Machine-learning estimates, not calculations

- Fd-3m TiW(100) [bcc (100)] on Im-3m K(110): surrogate r2SCAN+rVV10 work of separation 0.84 J/m²